NaCu3Hf2O6 (C2/m), at 300 K
functional: ML-r²SCAN
lattice thermal conductivity without isotope scattering: 8 W m-1 K-1

triclinic Ag<sub>2</sub>Cs<sub>2</sub>HgSb<sub>4</sub>Se<sub>12</sub>Zn<sub>3</sub> (P1)
functional: ML-r²SCAN
Tr(κ<sub>L</sub>)/3 of the isotopically pure material at 300 K (BTE, r2SCAN functional): 0.31 W m-1 K-1

monoclinic O<sub>5</sub>PVZn (C2/c), at 300 K
functional: ML-r2SCAN+U
lattice thermal conductivity without isotope scattering: 2.9 W m-1 K-1

Y6Zn4Ga2Ag4P6O33 (Ibam), temperature: 300
functional: ML-r²SCAN
Tr(κ<sub>L</sub>)/3 of the isotopically pure material at 300 K (BTE, r2SCAN functional): 1.5 W m-1 K-1